- Sc9Al3Zn4Ru8 (space group C2), Ru and Sc on each other's sites, charge: 0: ML-r²SCAN energy to exchange two nearby atoms 2.08 eV
- Bi(0001) on a Zn2SnO4(101) [spinel (111)] substrate: ML-r2SCAN+rVV10 (remark: this method failed a lab check) work of separation 0.88 J/m²
- Ag4Al2Mg3 (space group C2/m): ML-r²SCAN plasma frequency 6.26 eV
- Br16Ga4LiNa3 (space group P1): ML-HSE06 predicted band gap 4.67 eV
- amorphous AlPOx (Al:P = 98:2): ML-r2SCAN+rVV10 (remark: a learned potential made the glass) Young's modulus 161 GPa
- Nb3Ga2 on top of Si(111): ML-r²SCAN interface energy 0.77 J/m²
- Mn4Sb2Si (space group I4/mcm): ML-r²SCAN shear modulus 37.2 GPa
- ZrTeO4 (space group P4mm): ML-r2SCAN+rVV10 mean electron mass 0.63 m_e
- TiGa4Ni7Ge2B2 (space group P21): ML-r²SCAN plasma frequency 2.77 eV
- amorphous Al0.33B0.3Zr0.23Hf0.14Ox: ML-r2SCAN+rVV10 (remark: a learned potential made the glass) formation energy -3.22 eV/atom
- Cu3Ge3O15Sn2Zn2 (space group P-62m): ML-r2SCAN+U mean electron mass 3.3 m_e
- Y2MoPd3O12 (space group Pnma), Mo and Pd on each other's sites, charge: 0: ML-r2SCAN+rVV10 energy to exchange two nearby atoms 1.58 eV